cubic Ni₄Zn₅As₄ (P-43m, no. 215) by ML-DFT-r2SCAN => ω_p 4.12 eV
monoclinic CaRuIn (P2₁/m, no. 11) by ML-r2SCAN, from the Fermi surface => ⟨ω_p⟩ 3.07 eV